{"formula": "largely disordered HfLu/HfO2 interface, with 4.5 O/nm² at the interface", "xc": "ML-r2SCAN", "remark": "a learned potential made the glass", "unrelaxed W_sep [J/m²]": 4.2}
{"formula": "NiMg3/Al2O3 interface", "xc": "ML-r2SCAN", "remark": "a learned potential made the glass", "unrelaxed W_sep [J/m²]": 1.5}
{"formula": "Ir3Co/HfSiO4 interface", "xc": "ML-r2SCAN", "remark": "a learned potential made the glass", "unrelaxed W_sep [J/m²]": 1.0}
{"formula": "largely disordered Al3Ir/HfSiO4 interface", "xc": "ML-r2SCAN", "remark": "a learned potential made the glass", "unrelaxed W_sep [J/m²]": 1.8}